Estimates, from a fitted model

Each compound, then its ML-estimated bulk modulus [GPa]
Al₃Co₇: 164
SrIn₉Fe₂: 61
YAs₂ (P4/nmm, tetragonal): 77
CoCaS2O6: 49.4
Ni₀.₅₂V₁.₄₈O₃: 185
CsY₃O₅: 99
Fe₆Ni₄P₄O₂₃: 138
BaNaF3 (Pm-3m): 55
antimony pentafluoride: 14.2
F4Ir: 31.6
thulium phosphide: 99
Li₃Al₀.₈₅Ga₀.₁₅H₆: 31.0
Yb₀.₄Y₀.₆PO₄: 138
KAlSi₃I₈: 11.5
Co₄Si₃: 199
molybdenum difluoride dioxide: 22.3
Ni₄Sb₉.₅₅Sn₂.₄₅: 81
NbCuAs (Pnma, orthorhombic): 146
H6O6SiZn: 43.4
TiCu₂: 134
CsZrBr₃: 19.0
Mg₁.₀₀₅Cd₀.₀₃Fe₁.₀₀₅S₂.₉₈O₈: 46.1
rhenium tetrabromide: 13.4
Cd₂Ge: 59
Ba0.92Ni4Sb9.3Ge2.7: 81
Cu₁.₉Ni₀.₁O: 115
BaCu₃Ti₄O₁₂: 177
NaC3: 38.9
Rb₃AlO₃: 43.6
Ni₂SiSe₄: 74
I0.95Br0.05: 8.5
PtH₂: 139